Every entry in this file is a machine-learned estimate of what the listed functional would return, not a calculated or measured result. Some random noise has been added.

For the segregation energy (energy change on moving the dopant from inside the semiconductor to its most stable interface site) of a single Ta interstitial at the interface of NiGe on Si (001) (remark: an idealized interface), ML-predicted DFT-r2SCAN yields about -2.2 eV.
ML-predicted r2SCAN+rVV10 predicts the relaxed separation work (lower of the values for leaving the impurity on the film or on the substrate) for rhombohedral oxyfluoride-type YOF (0001) coated with Mg (0001), with 6.9e14 O atoms per square centimetre at the boundary (remark: this method failed a lab check: a work of adhesion's change between two substrates) to be about 0.56 J m-2.
Q: What is the ML-predicted DFT-r2SCAN relaxed work of separation for a film of Pb (111) on X1 oxyorthosilicate-type La2SiO5 (100) with 2.9 atoms/nm² of Mn at the interface (remark: not checked against measurements)? A: 0.4 J m-2.
Result for substitutional Hf complexed with substitutional Na in Si (elemental silicon), ML-predicted DFT-HSE06 level, complex binding energy (neutral pair from neutral constituents, positive = bound): 2.20 eV.
Using ML-predicted DFT-r2SCAN, we find that the relaxed film-substrate work of separation for Ta (110) deposited over F impurities at 8.7e14 cm⁻² on wurtzite-type AlN (11-20) (remark: not checked against measurements) is 1.0 J m-2.
What does ML-predicted DFT-r2SCAN give for the bulk-to-interface transfer energy (dopant energy at the best interface site minus that in the semiconductor) of Sb at a site normally held by Si located at the SiGe (001)/Zr2Si boundary (remark: an idealized interface)? -1.55 eV.
Within the ML-predicted DFT-HSE06 approximation, the cumulative binding energy for the In2Si2V complex in germanium (Ge) (remark: all defects neutral) takes the value 1.7 eV.
The ML-predicted DFT-HSE06 result for the binding energy (positive if they attract) (between neutral defects) of the O–Ru complex (O$_\text{P}$–Ru$_\text{i}$) in zinc-blende gallium monophosphide (F$\bar{4}$3m, no. 216) is about 1.1 eV.
Density functional theory with ML-predicted DFT-HSE06 puts the incremental interstitial binding energy for the complex formed when interstitial Co joins a complex of one vacancy and four Sn on adjoining lattice sites in silicon-I (remark: all defects neutral) at 2.11 eV.
The ML-predicted DFT-HSE06 value of the incremental binding energy (separate cluster and interstitial minus the combined complex, all neutral) for a vacancy whose nearest neighbours include one P in diamond cubic elemental silicon after capturing Fe at an interstitial site is 3.86 eV.
The binding energy (positive if they attract) (between neutral defects) obtained with ML-predicted DFT-HSE06 for a W–Na defect pair (WGe–NaGe) in zinc-blende SiGe (an ordered alloy) is 0.86 eV.
If ML-predicted DFT-HSE06 is used for an interstitial Mn atom neighboring an interstitial Na atom in zinc-blende ZnS, the resulting binding energy Eb (neutral pair from neutral constituents, energy cost of separating the pair) is 1.2 eV.
ML-predicted DFT-HSE06 | Si on O's site next to W on Be's site in wurtzite BeO (P63mc) | association energy (neutral pair from neutral constituents, positive means attraction) | about 6.05 eV
ML-predicted DFT-HSE06 | Ba on Ca's site next to interstitial Ni in CaF2 (Fm-3m) | association energy (neutral pair from neutral constituents, > 0 is attractive) | 1.05 eV
For Pb (111) on Ti-terminated Mn5Si3-type Ti5Si3 (10-11) with 1.1e15 C atoms per square centimetre where the two meet (remark: not checked against measurements), we find the ML-predicted DFT-r2SCAN work of separation (relaxed, with the impurity staying on whichever surface gives the lower energy) to be 0.6 J m-2.
Checked the ML-predicted r2SCAN+rVV10 work of adhesion (energy per area to part the interface into relaxed surfaces, leaving the impurity where the energy is lower) for the Hf (0001)/rock salt-type LiCl (001) junction incorporating B at 0.80 monolayer coverage (remark: this method failed a lab check: a work of adhesion's change between two substrates) and got 0.5 J m-2.
For the pairing energy (positive = bound) for neutral pair from neutral constituents of B-site Li adjacent to Ta in an interstitial position (Li<sub>B</sub>–Ta<sub>i</sub>) in BN (F-43m), ML-predicted DFT-HSE06 yields 9.7 eV.
